Estimated by a model fitted to DFT

Formula  Space group  Case  Method  Result
diamond-cubic germanium  Fd-3m  complex of substitutional carbon and substitutional cobalt  ML-estimated HSE06 hybrid DFT  binding energy Eb for (C_{Ge}-Co_{Ge})^{×} from C_{Ge}^{×} + Co_{Ge}^{×} (positive if bound) 0.35 eV
cuprite copper(I) oxide  -  complex of a phosphorus atom occupying an oxygen lattice site and a native oxygen interstitial  ML-predicted HSE06 hybrid DFT  binding energy Eb for Fermi energy at the valence band edge (positive if bound) 2.45 eV
zinc-blende gallium phosphide  -  complex of an indium atom occupying a gallium lattice site and potassium in an interstitial position  ML-HSE06 hybrid DFT  binding energy Eb for (In_{Ga}-K_{i})^{•} from In_{Ga}^{×} + K_{i}^{•} (positive if bound) 0.08 eV
h-boron nitride  P63/mmc  complex of a magnesium atom occupying a boron lattice site and copper in an interstitial position  surrogate HSE06 hybrid DFT  binding energy Eb for neutral pair from neutral constituents (positive if bound) 4.8 eV
anatase titanium dioxide  I41/amd  complex of a germanium atom occupying a titanium lattice site and chlorine in an interstitial position  estimated HSE06 hybrid DFT  binding energy Eb for neutral pair from neutral constituents (positive if bound) 0.12 eV
cubic cadmium telluride  -  complex of an aluminum atom occupying a cadmium lattice site and a tellurium monovacancy  surrogate HSE06 hybrid DFT  binding energy Eb for (Al_{Cd}-V_{Te})^{•••} from Al_{Cd}^{•} + V_{Te}^{••} (positive if bound) -0.7 eV
hexagonal La2O3  P-3m1  C on O's site next to interstitial Cu  ML-estimated HSE06 hybrid DFT  binding energy Eb for (C_{O}-Cu_{i})^{×} from C_{O}′ + Cu_{i}^{•} (positive if bound) 1.04 eV
HZO  Pc  complex of a lutetium atom occupying a zirconium lattice site and a magnesium atom occupying a hafnium lattice site, ordered alloy  ML-estimated HSE06 hybrid DFT  binding energy Eb for neutral pair from neutral constituents (positive if bound) 1.12 eV